Surrogate-model predictions

compound, symmetry, system, method, result
h-BN, P63/mmc, Al on B's site next to Mn on B's site, estimated HSE06 hybrid DFT, binding energy (positive if they attract) (Al_B(-1) + Mn_B(-1) → Al_B–Mn_B(-2)) 0.13 eV
monoclinic zirconia, -, Nb–Mo complex (NbZr–MoZr), ML-HSE06 hybrid DFT, binding energy (positive if they attract) (Mo_Zr(0) + Nb_Zr(-1) → Mo_Zr–Nb_Zr(-1)) 0.12 eV
alpha-Al2O3, R-3c, C on O's site next to Sc on Al's site, surrogate HSE06 hybrid DFT, binding energy (positive if they attract) (C_O(+4) + Sc_Al(0) → C_O–Sc_Al(+4)) 0.51 eV
hafnium oxide, "Pca21, no. 29", Ta–In complex (TaHf–InHf), estimated HSE06 hybrid DFT, binding energy (positive if they attract) (In_Hf(-1) + Ta_Hf(-5) → In_Hf–Ta_Hf(-6)) -0.49 eV
beta-gallium oxide, "C2/m, no. 12", P–Hf complex (PGa–HfGa), ML-predicted HSE06 hybrid DFT, binding energy (positive if they attract) (Hf_Ga(+1) + P_Ga(0) → Hf_Ga–P_Ga(+1)) 0.36 eV
IGZO, "P2/m, no. 10", "Ge–Cd complex (GeZn–CdGa), chemically ordered alloy", surrogate HSE06 hybrid DFT, binding energy (positive if they attract) (Fermi level at the valence band's top) 0.07 eV
diamond cubic Si, Fd-3m, vacancy of Si next to interstitial Na, ML-estimated HSE06 hybrid DFT, binding energy (positive if they attract) (v_Si(-2) + Na_i(+1) → v_Si–Na_i(-1)) 1.32 eV
hexagonal gallium nitride, -, N–F complex (NGa–FN), ML-predicted HSE06 hybrid DFT, binding energy (positive if they attract) (Fermi level at mid-gap) 2 eV
wurtzite ZnO, -, defect pair of Sr incorporated on the Zn sublattice and B incorporated on the Zn sublattice, ML-estimated HSE06 hybrid DFT, binding energy (positive if they attract) (B_Zn(+1) + Sr_Zn(0) → B_Zn–Sr_Zn(+1)) 0.42 eV
beta-silicon nitride, -, Ta–P complex (TaSi–PSi), ML-estimated HSE06 hybrid DFT, binding energy (positive if they attract) (between neutral defects) 2.3 eV
α-quartz silica, -, Nb–F complex (NbSi–FO), estimated HSE06 hybrid DFT, binding energy (positive if they attract) (F_O(0) + Nb_Si(0) → F_O–Nb_Si(0)) 2.3 eV
diamond-cubic Ge, Fd-3m, In on Ge's site next to Zn on Ge's site, estimated HSE06 hybrid DFT, binding energy (positive if they attract) (In_Ge(-1) + Zn_Ge(-2) + 2 h⁺ → In_Ge–Zn_Ge(-1)) 0.06 eV
4H-silicon carbide, -, Li–Si complex (Li_i–Si_C), ML-predicted HSE06 hybrid DFT, binding energy (positive if they attract) (Fermi level at mid-gap) 0.36 eV
bixbyite indium oxide, "Ia-3, no. 206", Ni–S complex (Ni_i–S_O), surrogate HSE06 hybrid DFT, binding energy (positive if they attract) (Fermi level at mid-gap) -0.23 eV
ordered Hf0.5Zr0.5O2, "Pc, no. 7", "vacancy–Ca complex (VO–CaZr), chemically ordered alloy", surrogate HSE06 hybrid DFT, binding energy (positive if they attract) (between neutral defects) 6.7 eV
hexagonal La2O3, P-3m1, C on O's site next to Zn on La's site, ML-predicted HSE06 hybrid DFT, binding energy (positive if they attract) (C_O(-1) + Zn_La(-1) → C_O–Zn_La(-2)) 0.77 eV